Task: estimate the ML-r²SCAN shifted to the HSE06 gap result for Li₂LaTcN₄ (lithium lanthanum technetium nitride) [Pmn2₁].
Answer: birefringence Δn at long wavelengths 0.110

Q: What does ML-r²SCAN shifted to the HSE06 gap give for Ba₂MgV₂O₈ (barium magnesium vanadium oxide) [C2/c]?
A: The birefringence Δn at long wavelengths is 0.034.

Task: estimate the ML-r²SCAN shifted to the HSE06 gap result for RbCaAsO₄ [P1̄].
Answer: birefringence Δn at long wavelengths 0.0241

Task: estimate the ML-r²SCAN+rVV10 shifted to the HSE06 gap result for PaS2Cl [Pmmn].
Answer: birefringence Δn at long wavelengths 0.46

Task: estimate the ML-r²SCAN+rVV10 shifted to the HSE06 gap result for NpTe₂S [P2₁/m].
Answer: birefringence Δn at long wavelengths 0.91

Task: estimate the ML-r²SCAN shifted to the HSE06 gap result for Li₄In₃PuS₈ (lithium indium plutonium sulfide) [R3̄m].
Answer: birefringence Δn at long wavelengths 0.135

Task: estimate the ML-r²SCAN+rVV10 shifted to the HSE06 gap result for GaTiAsO₆ [Cc].
Answer: birefringence Δn at long wavelengths 0.113

Q: What does ML-r²SCAN+rVV10 shifted to the HSE06 gap give for Hg₂CdTeS₂ [Cmc2₁]?
A: The birefringence Δn at long wavelengths is 0.035.

Q: What does ML-r²SCAN+rVV10 shifted to the HSE06 gap give for Cs₂Si₅S₁₈ [R3]?
A: The birefringence Δn at long wavelengths is 0.102.

Q: What does ML-r²SCAN shifted to the HSE06 gap give for Li₂CaZr₂N₄ (lithium calcium zirconium nitride) [R3̄m]?
A: The birefringence Δn at long wavelengths is 0.245.

Task: estimate the ML-r²SCAN shifted to the HSE06 gap result for AgAlSeO [Cc].
Answer: birefringence Δn at long wavelengths 0.106

Q: What does ML-r²SCAN shifted to the HSE06 gap + spin-orbit coupling give for Li₂TeF₆ [P3̄1m]?
A: The birefringence Δn at long wavelengths is 0.0131.